InZnAlSe<sub>2</sub>S<sub>2</sub> [I-4] by ML-r2SCAN → average linear thermal expansivity at T = 300 K 7.6 ppm/K
Ca2BeSrTe4 [P21/c], interstitial H by an ML model of the study of a defect (r²SCAN+rVV10, against HSE06's band edges) (remark: further charges may be stable) → mid-gap defect formation energy in the most favourable chemical-potential limit 1.44 eV